Estimates for ideal, clean interfaces

{"compound": "Pb (100)/NaBr (100)", "method": "ML-r2SCAN+rVV10", "remark": "this method failed a lab check: work of separation", "W_sep [J m-2]": 0.27}
{"compound": "YH₂ (111)/CuS (0001)", "method": "ML-r2SCAN+rVV10", "W_sep [J m-2]": 3.32}